formula & space group & method & predicted VBM–CBM gap [eV] \\
\hline
Li2WO4·H2O & P2_1 & ML-HSE06 hybrid DFT & 6.89 \\